These calculated values have been blurred a little, so none is exact

- polar orthorhombic HfO2 (Pca21), N at a site normally held by O next to Si occupying one Hf site: approximate HSE06 (remark: N_O–Si_Hf(-6) may not be converged; some electrons of N_O–Si_Hf(-6) may be the host's own) binding energy for N_O(-1) + Si_Hf(-2) + 3 e⁻ → N_O–Si_Hf(-6) 0.09 eV
- 4H-SiC, B at a Si site: approximate HSE06 transition level for 0/-1 relative to the VBM -0.34 eV
- HfZrO4 (Pc), interstitial O, an ordered alloy: approximate HSE06 (remark: the host may rearrange around O_i(+2)) transition level for +2/0 relative to the VBM 1.5 eV
- α-quartz SiO2, complex of arsenic on the silicon site and fluorine on the oxygen site: approximate HSE06 transition level above valence band (+2/0) 1.29 eV
- rutile GeO2, Ga at a site normally held by Ge immediately neighbouring Si occupying one Ge site: approximate HSE06 transition level above valence band (0/-1) 0.4 eV
- wurtzite AlN (P63mc), V_Al-V_N pair: approximate HSE06 transition level above valence band (-1/-2) 2.42 eV
- bixbyite In2O3, nearest-neighbor pair of Sn replacing an In atom and N on the O site: approximate HSE06 +2/+1 charge-state transition energy above the VBM 1.29 eV
- YF3 (Pnma), migration of interstitial nitrogen, orthorhombic, charge -3: approximate r2SCAN (remark: r2SCAN's barrier changed by +0.31 eV from the smaller supercell to the larger, so it may not be converged in the cell's size) migration barrier (along [0 0 1]) 1.65 eV